Machine-learning estimates for known or invented materials (not calculations)

When RbAu3Al4 (R32) is calculated with ML-r2SCAN meta-GGA, the resistivity at 300 K is 23 μΩ cm.
When LuCuSb2 (P4/nmm) is calculated with ML-r2SCAN meta-GGA, the resistivity at 300 K is 21 μΩ cm.
When Tm2Au2Bi (P4/mbm) is calculated with ML-r2SCAN meta-GGA, the resistivity at 300 K is 43 μΩ cm.
We ran ML-r2SCAN meta-GGA on Sn2Se3 (P-3m1) and found that its resistivity at 300 K is 97 μΩ cm.
We ran ML-r2SCAN meta-GGA on CsTaMoReS3 (R3m) and found that its resistivity at 300 K is 128 μΩ cm.
When Np3GaSn2Ir3 (Amm2) is calculated with ML-r2SCAN meta-GGA, the resistivity at 300 K is 160 μΩ cm.
We ran ML-r2SCAN meta-GGA on CaSbRu (P-62m) and found that its resistivity at 300 K is 81 μΩ cm.
We ran ML-r2SCAN meta-GGA on KSrAg2O2 (P-3m1) and found that its resistivity at 300 K is 16 μΩ cm.